Estimated by a model fitted to DFT

compound; functional; remark; work of separation (WoS) [J/m²]
Pt₂B(0001) deposited on SiO₂(001) [I-42d]; ML-predicted r2SCAN+rVV10; this method failed a lab check: work of separation; 1.45
YMg(110) deposited on ZnSe₂(110); ML-predicted r2SCAN+rVV10; this method failed a lab check: work of separation; 3.3
Ti₂GaN(10-10) deposited on LuNiSb(110); ML-predicted r2SCAN+rVV10; this method failed a lab check: work of separation; 1.58
P6/mmm VB2(10-12) on F-43m BN(100); ML-predicted r2SCAN+rVV10; this method failed a lab check: work of separation; 3.2
LaMg₂(110) deposited on BaAg₂(112); ML-predicted r2SCAN+rVV10; -; 1.47
P213 RhSi(100) on I4/mcm Co2B(101); ML-predicted r2SCAN+rVV10; -; 3.68
TbZn(100) deposited on LiZn(111); ML-predicted r2SCAN+rVV10; -; 1.81
Pm-3m RuAl(100) on F-43m AlSb(111)B; ML-predicted r2SCAN+rVV10; this method failed a lab check: work of separation; 4.45